# ML estimates for materials that may not exist (not calculations)

According to ML-r²SCAN+rVV10 with HSE06 band edges, hafnium replacing mercury in MgHg2CdTe4 [I-42m] (in the growth limit that most favours this defect) (remark: further charges may be stable) has a midgap formation energy of 1.41 eV.
According to ML-DFT-HSE06, Br on Te's site in MgSb2Te4 [R-3m] (remark: further charges may be stable) has a (+/0) level relative to the valence band maximum of 0.76 eV.
At the ML-HSE06 + SOC level, the GaAs0.5Sb0.5/In0.1875Al0.8125As0.75Sb0.25 heterojunction grown on GaSb(001) (remark: this method failed a lab check) shows a CBM of In0.1875Al0.8125As0.75Sb0.25 relative to GaAs0.5Sb0.5 of 0.56 eV.
At the ML-DD-RSH-CAM level, an oxygen vacancy defect in Ra2MgSi2O7 [C2/c] (remark: further charges may be stable) shows a (+/0) level relative to the valence band maximum of 4.46 eV.
According to ML-r²SCAN with HSE06 band edges, O vacancy in AmSb3O9 [Cmcm] (remark: further charges may be stable) has a (+/0) level relative to the valence band maximum of 1.85 eV.
At the ML-r²SCAN+rVV10 level, MgInTeI [R3m] shows a predicted electronic band gap of 1.65 eV.
According to ML-DFT-r2SCAN, Ti3Rh on amorphous Al2O3 (remark: a learned potential made the glass) has a W_sep (unrelaxed) of 3.52 J/m^2.
At the ML-DFT-r2SCAN level, Nb3Au2 on AlGaN2(0001) shows an interfacial energy γ of 0.99 J/m^2.
According to ML-r²SCAN, quasi-harmonic to first order, KTlTiF6 [P312] has a r2SCAN-calculated average linear thermal expansivity at T = 300 K of 24.9 ppm/K.
At the ML-DFT-r2SCAN level, CsLaP2O7 [P4/mmm] shows a hole effective mass mp* of 3.09 m_0.
According to ML-r²SCAN+rVV10, C7H9ClN4O [P-1] has a conduction-band effective mass of 5.9 m_0.
At the ML-HSE06, on the structure from r²SCAN+rVV10 level, Ba2HOAt [C2/m] shows an optical dielectric constant ε∞ calculated with HSE06 of 3.81.
At the ML-DFT-r2SCAN level, Pt2AuZn8 [Immm] shows a plasma frequency of 6.29 eV.
According to ML-r²SCAN+rVV10, BaSbSe2F [Pmn2_1] has a predicted electronic band gap of 0.80 eV.
At the ML-DFT-r2SCAN level, Ba6Gd2Cd9In4Cu [Pm] shows a plasma frequency of 2.11 eV.
According to ML-GW (G0W0 from r²SCAN), KNdPdO3 [C2/m] (remark: 4f levels left out) has a predicted electronic band gap of 2.22 eV.